ML-r2SCAN, against HSE06's band edges predicts that bismuth at the copper position (Bi_{Cu}) in triclinic Cu6As4S9 (P1, #1) has an ionization energy of the deepest defect level, measured from the nearer band edge of 0.44 eV.

ML-r2SCAN, against HSE06's band edges gives the aluminum interstitial (Al_{i}) in orthorhombic MgLi2Cl4 (Pnma, #62) an ionization energy of the deepest defect level, measured from the nearer band edge of 3.0 eV.

ML-r2SCAN, against HSE06's band edges gives vanadium at the silicon position in hexagonal silicon carbide (SiC) (P63mc, #186) an ionization energy of the deepest defect level, measured from the nearer band edge of 1.2 eV.

ML-r2SCAN+rVV10, against HSE06's band edges gives Y on Sn's site in SnGeTe2 (Pm) an ionization energy of the deepest defect level, measured from the nearer band edge of 0.09 eV.

ML-r2SCAN+rVV10, against HSE06's band edges gives gold at the silver position (Au_{Ag}) in monoclinic HgAg2GeTe3S (Cm, #8) an ionization energy of the deepest defect level, measured from the nearer band edge of 0.17 eV.

ML-r2SCAN+rVV10, against HSE06's band edges predicts that phosphorus at the sulfur position (P_{S}) in hexagonal GaNiEr3S7 (P63, #173) (remark: 4f levels left out) has an ionization energy of the deepest defect level, measured from the nearer band edge of 1.0 eV.

ML-r2SCAN+rVV10, against HSE06's band edges predicts that lithium at the magnesium position (Li_{Mg}) in rhombohedral AlMgAsS (R3m, #160) has an ionization energy of the deepest defect level, measured from the nearer band edge of 0.6 eV.

ML-r2SCAN, against HSE06's band edges predicts that vanadium at the scandium position in monoclinic Sc3YO6 (P21/m, #11) has an ionization energy of the deepest defect level, measured from the nearer band edge of 1.9 eV.

ML-r2SCAN, against HSE06's band edges gives lanthanum at the zirconium position (La_{Zr}) in triclinic TiZr3O8 (P-1, #2) an ionization energy of the deepest defect level, measured from the nearer band edge of 1.0 eV.

ML-r2SCAN, against HSE06's band edges predicts that the hydrogen interstitial (H_{i}) in monoclinic yttrium orthosilicate (Y2SiO5) (C2/c, #15) has an ionization energy of the deepest defect level, measured from the nearer band edge of 2.3 eV.

ML-r2SCAN, against HSE06's band edges gives arsenic at the sulfur position (As_{S}) in orthorhombic CdCa2BaS4 (Cmmm, #65) an ionization energy of the deepest defect level, measured from the nearer band edge of 1.3 eV.

ML-r2SCAN, against HSE06's band edges predicts that Ni on Cu's site in Cu16Hg7SnGe8S32 (Cm) has an ionization energy of the deepest defect level, measured from the nearer band edge of 0.35 eV.